Surrogate-model predictions

m-HfO2, complex of substitutional Mn on the Hf sublattice and Y at a Hf site by surrogate HSE06 (remark: shallow levels aren't counted) → depth of the -2/-3 level below the CBM 2.54 eV
ZrSiO4 (I41/amd), Ga_Si-V_Si complex by surrogate HSE06 (remark: shallow levels aren't counted) → transition level below conduction band (-2/-5) 3.18 eV
wurtzite GaN (P63mc), Mo_Ga-S_N pair by estimated HSE06 (remark: shallow levels aren't counted) → depth of the +2/+1 level below the CBM 1.41 eV
α-Al2O3, substitutional Sr on the Al site paired with Lu occupying one Al site at nearest-neighbour distance by estimated HSE06 (remark: shallow levels aren't counted) → ε(+1/0) measured down from the conduction band edge 7.32 eV
zinc-blende AlAs, Cu interstitial paired with a H atom at an interstitial site by ML-predicted HSE06 (remark: shallow levels aren't counted) → energy of the +2/0 transition below the conduction band bottom 1.59 eV
zinc-blende SiGe, 1NN complex of the Sb-on-Si substitution with one Mn atom in an interstitial position, an ordered alloy by ML-estimated HSE06 (remark: shallow levels aren't counted) → +1/0 thermodynamic level below the CBM 0.19 eV
silicon, complex of Sb in place of one Si atom and a Na_i interstitial by surrogate HSE06 (remark: shallow levels aren't counted) → depth of the +2/0 level below the CBM 0.16 eV
CuAu-I ordered InGaAs2 (P-4m2), interstitial F beside a La_Ga substitution, an ordered alloy by ML-predicted HSE06 (remark: shallow levels aren't counted) → transition level below conduction band (+1/-1) 0.54 eV